Surrogate-model predictions

formula & method & remark & work of separation [J/m²] \\
\hline
Pm-3m Ni3Ge(110) on P63mc ZnO(10-10) & ML-predicted r2SCAN+rVV10 & this method failed a lab check: work of separation & 2.18 \\
V₈N(100) [P4₂/mnm] on As₂Se₃(010) [P2₁/c] & ML-predicted r2SCAN+rVV10 & this method failed a lab check: work of separation & 3.13 \\
Au(110) [Fm3̄m] on YSi₂(101̄1) [P6/mmm] & ML-predicted r2SCAN+rVV10 & - & 2.24 \\
Ca(100) [Fm3̄m] on V₃B₂(201) [P4/mbm] & ML-predicted r2SCAN+rVV10 & - & 2.03 \\
ScRh₃(110) [Pm3̄m] on WSe₂(0001) [P6₃/mmc] & ML-predicted r2SCAN+rVV10 & this method failed a lab check: work of separation & 1.23 \\
IrGe(101) [Pnma] on PdSi(011) [Pnma] & ML-predicted r2SCAN+rVV10 & - & 2.7 \\
Pnnm CaCl2(110) on Fm-3m K2S(110) & ML-predicted r2SCAN+rVV10 & - & 0.47 \\
PdGe(111) [Pnma] on NbGe₂(101̄0) [P6₂22] & ML-predicted r2SCAN+rVV10 & - & 2.56 \\
P63/mmc Tc(10-10) on P63/mmc ScTe(10-13) & ML-predicted r2SCAN+rVV10 & - & 3.01 \\
W(100) [Im3̄m] on RbTmO₂(101̄1) [R3̄m] & ML-predicted r2SCAN+rVV10 & this method failed a lab check: work of separation & 0.74 \\
IrGe(001) [Pnma] on Sm(0001) [P6₃/mmc] & ML-predicted r2SCAN+rVV10 & - & 3.6 \\
Nb₃Au(110) [Pm3̄n] on HfMo₂(110) [Fd3̄m] & ML-predicted r2SCAN+rVV10 & - & 5.72 \\